Surrogate-model predictions

ML-HSE06 hybrid DFT predicts that Fe on Ga's site next to Fe on Ga's site in beta-Ga2O3 [C2/m] (remark: shallow levels aren't counted) has an E(+/0) - E_VBM of 0.67 eV.

ML-HSE06 hybrid DFT predicts that arsenic at the nitrogen position next to antimony at the aluminum position (As_N–Sb_Al) in AlN has an E_b (As_N[0] + Sb_Al[+] → (As_N-Sb_Al)[+], energy cost of separating the pair) of 0.67 eV.

surrogate HSE06 hybrid DFT gives substitutional beryllium next to a chlorine interstitial (Be_C–Cl_i) in C [Fd-3m] (remark: shallow levels aren't counted) an E_CBM - E(+/0) of 4.03 eV.

ML-predicted r2SCAN meta-GGA predicts that O migration by the vacancy mechanism in SiC [F-43m] (3C, on Si's site, paired with a vacancy of Si, charge -2) has a migration barrier of 5.86 eV.

estimated HSE06 hybrid DFT gives Sr on La's site next to interstitial Li in rhombohedral LaAlO3 [R-3c] (remark: shallow levels aren't counted) an E(2+/+) - E_VBM of 0 eV.

ML-HSE06 hybrid DFT predicts that carbon at the boron position next to tungsten at the boron position (C_B–W_B) in cubic BN has an E_b (C_B[+] + W_B[2+] → (C_B-W_B)[3+], energy cost of separating the pair) of -1.22 eV.

ML-estimated HSE06 hybrid DFT gives Se on Si's site next to interstitial Cr in diamond cubic Si [Fd-3m] an E_b (Se_Si[+] + Cr_i[+] → (Se_Si-Cr_i)[2+], energy cost of separating the pair) of 0.2 eV.

ML-HSE06 hybrid DFT gives germanium at the silicon position next to a copper interstitial (Ge_Si–Cu_i) in α-quartz SiO2 [P3_221] an E_b (neutral pair from neutral constituents, energy cost of separating the pair) of 1.27 eV.